fcc Pt(110)/cubic RuSi(100) stack / ML-r2SCAN+rVV10 with HSE06 band edges (remark: this method failed a lab check) / n-SBH: 0.41 eV